Predictions of a model fitted to DFT (not simulated directly):

formula & space group & system & functional & result \\
\hline
Tl2Mn3S4 & P-1, #2 & at 300 K & ML-r2SCAN+rVV10 & isotopically pure lattice thermal conductivity 0.59 W/(m K) \\
Ga4La2O9 & P-3c1, #165 & - & ML-r²SCAN & mean lattice thermal conductivity with one isotope of each element at 300 K by the Boltzmann equation in r2SCAN 2.35 W/(m K) \\
MgSi12C12 & P-6m2, #187 & at 300 K & ML-r²SCAN & isotopically pure lattice thermal conductivity 122 W/(m K) \\
KSbO2(TeO4)·H2O & P21/c, #14 & - & ML-r²SCAN & mean lattice thermal conductivity with one isotope of each element at 300 K by the Boltzmann equation in r2SCAN 2.28 W/(m K) \\
PtSn3S8 & R-3m, #166 & - & ML-r2SCAN+rVV10 & mean lattice thermal conductivity with one isotope of each element at 300 K by the Boltzmann equation in r2SCAN 14.7 W/(m K) \\
Ca2IrO2(AsO4) & Cmc21 & - & ML-r²SCAN & mean lattice thermal conductivity with one isotope of each element at 300 K by the Boltzmann equation in r2SCAN 3.02 W/(m K) \\
ordered Al0.125Ga0.875Sb & P4/mnc, #128 & - & ML-r2SCAN+rVV10 & mean lattice thermal conductivity with one isotope of each element at 300 K by the Boltzmann equation in r2SCAN 25.6 W/(m K) \\
UTiN2O10 & Fddd, #70 & - & ML-r²SCAN & mean lattice thermal conductivity with one isotope of each element at 300 K by the Boltzmann equation in r2SCAN 1.40 W/(m K) \\
CsRbSr6Br14 & P3, #143 & temperature: 300 & ML-r2SCAN+rVV10 & mean lattice thermal conductivity with one isotope of each element at 300 K by the Boltzmann equation in r2SCAN 0.44 W/(m K) \\
Ag2MgGeTe4 & Fdd2 & - & ML-r2SCAN+rVV10 & mean lattice thermal conductivity with one isotope of each element at 300 K by the Boltzmann equation in r2SCAN 0.71 W/(m K) \\
MnCdSeS & P3m1 & - & ML-r2SCAN+rVV10 & mean lattice thermal conductivity with one isotope of each element at 300 K by the Boltzmann equation in r2SCAN 7.0 W/(m K) \\
V2Zn3Hg3Te9 & P-4m2, #115 & at 300 K & ML-r2SCAN+rVV10 & isotopically pure lattice thermal conductivity 1.06 W/(m K) \\